The following values are all machine-learning estimates of the named functional's results, rather than calculations or measurements. Some random noise has been added.

The pair binding energy (energy of the isolated neutral defects minus that of the neutral pair) that ML-predicted HSE06 assigns to In substituting for Ge as a nearest neighbour of one Li atom in place of a host Ge atom in SiGe (F-43m) is about 1.8 eV.
We consider the vacancy-dopant cluster N2SbV in Si (Fd-3m), for which the ML-predicted HSE06 full dissociation energy (cost of separating the cluster into a vacancy and individual dopants, all neutral) is 6.66 eV.
For the vacancy-dopant cluster binding energy (amount by which the neutral cluster lies below all its isolated neutral parts) of a monovacancy with four Sb substituted in its first shell in Si, ML-predicted HSE06 yields 6.4 eV.
Note on the B4V cluster in Ge (Fd-3m): vacancy-dopant cluster binding energy (amount by which the neutral cluster lies below all its isolated neutral parts) with ML-predicted HSE06 is 0.8 eV.
Result for Si with the Co_Si substitutional defect sitting right next to interstitial Hf, ML-predicted HSE06 level, pair dissociation energy (energy needed to split the neutral pair into isolated neutral defects): about 2.43 eV.
We report the ML-predicted HSE06 defect binding energy (pair and separate parts all uncharged, positive means bound) for a defect pair in germanium with Ba occupying one Ge site next to the Zn_Ge substitutional defect as 1.5 eV.
Going by ML-predicted HSE06, the neutral binding energy (referenced to the two isolated neutral defects, positive if pairing is favoured) for substitutional O on the Si site and Mg at a site normally held by Si on neighbouring sites in silicon should be 2.9 eV.
ML-predicted HSE06 | the SeGe3V cluster in silicon | cluster binding energy (isolated neutral vacancy and dopants minus the neutral cluster) | about 4.3 eV
